Estimates for ideal, clean interfaces

1. Pm-3m PdCu3(111)/Fm-3m Na2O(111) interface: estimated r2SCAN+rVV10 (remark: this method failed a lab check: work of separation) work of separation 0.64 J/m²
2. Pbcn Mo2C(010)/Fd-3m YIr2(110) interface: estimated r2SCAN+rVV10 work of separation 4.22 J/m²
3. Pm-3m TiRu(110)/R-3m KPrS2(10-14) interface: estimated r2SCAN+rVV10 (remark: this method failed a lab check: work of separation) work of separation 1.58 J/m²
4. HfC(001) with a Ni(001) overlayer: estimated r2SCAN+rVV10 (remark: this method has passed no lab check, and failed one on pairs that react) work of separation 3.25 J/m²